Estimates, from a fitted model

# ML-estimated volume per atom [Å^3]; ML-estimated highest optical mode frequency [cm-1]; ML-estimated thermal conductivity k [W/(cm K)]; ML-estimated melting point [K]
FeAg2GeS4 21.2 380 0.0078 1100
GaNaO6Sn2 11.85 780 0.070 1800
Ba2GeTe4 37.1 230 0.0070 1300
MgSb0.12Bi1.88Te4 31.7 180 0.0091 970
Rb4Se4Ti 36.5 320 0.0063 1000
Mg0.5Ba0.5AgAs 23.2 230 0.0145 1300
C5H6Cl2HgBr2N2 15.10 3000 0.0119 460
Ga2H12C3S7N2 13.89 2900 0.0163 560
Br3Pd 27.7 240 0.0173 510
CsSb3Sr4 (P4/mmm, #123) 41.7 140 0.0109 1500
KO8Os3Y 12.31 730 0.0358 1700
AsErNiO 14.98 480 0.054 1700
FGdTe 22.2 300 0.0231 1700
B2DyEuRbS6 23.3 840 0.0129 1300
Pb2Br1.6N0.4O7F2 16.29 1200 0.0075 620
CuGe2O6Sr 13.05 890 0.0313 1600